ML estimates for materials that may not exist (not calculations)

* gallium in tungsten at 400 K: ML-DFT (r2SCAN) grain-boundary segregation free energy ΔG<sub>seg</sub> -1.02 eV
* Li<sub>2</sub>InGaS<sub>4</sub> (I-4), (211)-oriented surface: ML-RPBE DFT (RPBE) adsorption energy for C* 4.21 eV
* LaAl<sub>x</sub>In<sub>1−x</sub>O<sub>3</sub> (x = 0.75)/yttrium scandate heterostructure, strained to SrHfO<sub>3</sub> (001): an ML model of a dielectric-dependent hybrid + SOC (remark: this method failed a lab check) conduction-band edge of YScO<sub>3</sub> above that of LaAl<sub>0.75</sub>In<sub>0.25</sub>O<sub>3</sub> 0.37 eV
* TbRhSn (P-62m): ML-DFT (r2SCAN) formation energy from the elements -0.98 eV atom⁻¹
* RuGaAl (Fdd2), aluminum vacancy: ML-hybrid DFT (HSE06) (remark: further charges may be stable) transition level ε(0/1-) measured from the VBM 0.00 eV
* Na<sub>6</sub>U<sub>2</sub>Mo<sub>4</sub>O<sub>21</sub> (P-1): ML-hybrid DFT (HSE06) estimated E<sub>gap</sub> 4.15 eV
* SrGdAgTe<sub>3</sub> (Cmcm), temperature: 300: ML-r2SCAN+rVV10 isotopically pure average lattice thermal conductivity at 300 K (r2SCAN, BTE) 1.04 W/(m·K)
* Ge2S5 (C2/m), (001) surface, from the bulk band edges: ML-r2SCAN+rVV10 valence band maximum below the vacuum level 6.04 eV
* bilayer TaNi2Br3: ML-r2SCAN+rVV10 (remark: this method failed a lab check) ideal work of separation 0.268 J/m^2
* La0.5Y0.5ScO3/BiAlO3 on KTa0.5Nb0.5O3(001): an ML model of a dielectric-dependent hybrid + SOC (remark: this method failed a lab check) conduction-band edge of BiAlO<sub>3</sub> above that of La<sub>0.5</sub>Y<sub>0.5</sub>ScO<sub>3</sub> -2.83 eV
* C<sub>12</sub>H<sub>6</sub>N<sub>4</sub> (P-1), T/K = 300: ML-DFT (r2SCAN) monoisotopic lattice thermal conductivity 2.81 W/(m·K)
* TiTcMoIr<sub>4</sub> (C2/c): ML-DFT (r2SCAN) (remark: without LO-TO splitting) highest optical phonon frequency at Γ 262 1/cm
* Na<sub>2</sub>ZnTiO<sub>4</sub> (Pc), titanium vacancy: ML-r2SCAN with HSE06 band edges (remark: further charges may be stable) transition level ε(1+/0) measured from the VBM 1.93 eV
* CaLa<sub>2</sub>Ga<sub>6</sub> (P6/mmm), (10-13)-oriented surface: ML-DFT (r2SCAN) work function Φ 3.60 eV
* Fm-3m NdS(100) on P63mc CdS(10-10): ML-r2SCAN+rVV10 with HSE06 band edges (remark: this method failed a lab check; 4f levels left out) Φ<sub>Bn</sub> -0.09 eV
* Sc<sub>3</sub>Ni<sub>2</sub>Bi<sub>2</sub> (Immm): ML-DFT (r2SCAN) formation energy from the elements -0.55 eV atom⁻¹
* β-Al<sub>0.25</sub>In<sub>0.5</sub>Ga<sub>1.25</sub>O<sub>3</sub>/β-Al<sub>x</sub>In<sub>1−x</sub>GaO<sub>3</sub> (x = 0.75) heterostructure, strained to β-Ga<sub>2</sub>O<sub>3</sub> (001): an ML model of a dielectric-dependent hybrid + SOC (remark: this method failed a lab check) conduction-band edge of β-Al<sub>0.75</sub>In<sub>0.25</sub>GaO<sub>3</sub> above that of β-Al<sub>0.25</sub>In<sub>0.5</sub>Ga<sub>1.25</sub>O<sub>3</sub> 0.63 eV
* LaTa<sub>3</sub>W<sub>2</sub>MoS<sub>12</sub> (P-1): ML-r2SCAN+rVV10 bulk modulus B 70 GPa
* Ta3TiMn4 (Pmmm): ML-DFT (r2SCAN) bulk modulus B 238 GPa
* amorphous Ge26Ti17Se57: ML-r2SCAN+rVV10 (remark: a learned potential made the glass) density ρ 4.46 g/cm3
* ML gallium selenide/tin(101) interface: ML-r2SCAN+rVV10 rigid work of separation 0.28 J/m^2
* Sc11Fe2As3C5 (Pm-3m): ML-r2SCAN+rVV10 bulk modulus B 118 GPa
* Ag<sub>2</sub>GeS<sub>3</sub> (P2<sub>1</sub>2<sub>1</sub>2<sub>1</sub>), migration of the silver vacancy, ion charge: 1, path: the easiest: ML-r2SCAN on a learned potential's paths activation energy for migration 0.25 eV
* chalcopyrite BeGeP<sub>2</sub>: ML-G0W0 with spin-orbit coupling estimated E<sub>gap</sub> 1.76 eV
* monolayer MoSSe (Se side down) on ZrSiTe: ML-r2SCAN+rVV10 rigid work of separation 0.29 J/m^2
* Sr<sub>2</sub>Zn<sub>2</sub>B<sub>6</sub>O<sub>13</sub> (P-1), (001)-oriented surface, from the bulk band edges: ML-DFT (r2SCAN) valence band maximum below the vacuum level 6.64 eV
* TaPd<sub>2</sub> (Immm), Pd–Ta exchange defect, charge: 0: ML-DFT (r2SCAN) swap energy ΔE<sub>swap</sub> for two nearby atoms 1.48 eV
* Si<sub>0.92</sub>Al<sub>0.08</sub>O<sub>1.19</sub>N<sub>0.51</sub> glass: an ML model of a learned potential density ρ 2.55 g/cm3
* gallium antimonide/Hg<sub>x</sub>Cd<sub>1−x</sub>Se (x = 0.1875) heterostructure, strained to InP<sub>0.4375</sub>Sb<sub>0.5625</sub> (001): ML-HSE06 + SOC (remark: this method failed a lab check) conduction-band edge of Hg<sub>0.1875</sub>Cd<sub>0.8125</sub>Se above that of GaSb -0.66 eV
* Ni<sub>3</sub>AuSi<sub>4</sub> (Pmm2): ML-DFT (r2SCAN) bulk modulus B 168 GPa
* film of hexagonal Ti<sub>2</sub>GaN(0001) on cubic sodium bromide (100): ML-r2SCAN+rVV10 with HSE06 band edges (remark: this method failed a lab check) Φ<sub>Bn</sub> 0.49 eV
* germanium/Si<sub>0.25</sub>Ge<sub>0.6875</sub>Sn<sub>0.0625</sub> heterostructure, strained to GaAs (001): ML-HSE06 + SOC (remark: this method failed a lab check) valence-band edge of Ge above that of Si<sub>0.25</sub>Ge<sub>0.6875</sub>Sn<sub>0.0625</sub> 0.09 eV